Output of a DFT surrogate

| Compound | Theory | Remark | Interface separation energy [J/m2] |
|---|---|---|---|
| I4/mmm In(101)/P6_3/m Sr3GaN3(0001) | ML-r2SCAN+rVV10 | this method failed a lab check | 1.0 |
| Fm-3m LiBr(110)/Pbam Ca2SnO4(101), fit 2 | ML-r2SCAN+rVV10 | this method failed a lab check | 0.8 |
| P63/mmc Co(0001) on R-3 CaSnF6(01-12) | ML-r2SCAN+rVV10 | this method failed a lab check | 0.5 |
| P-3m1 MgO2H2(0001)/I4/mcm Ta2Ni(110) | ML-r2SCAN+rVV10 | this method failed a lab check | 1.6 |
| Fd-3m YRh2(100)/Fm-3m Na2Te(111) | ML-r2SCAN+rVV10 | this method failed a lab check | 1.1 |
| R-3m CuInO2(01-12)/Cmc2_1 Si2N2O(100) | ML-r2SCAN+rVV10 | this method failed a lab check | 2.4 |
| Pnma SrZrO3(001)/P2_1/m Pt6Si5(001) | ML-r2SCAN+rVV10 | this method failed a lab check | 2.0 |
| Fm-3m Pt(100)/Fdd2 PtF4(100), fit 3 | ML-r2SCAN+rVV10 | this method failed a lab check | 1.6 |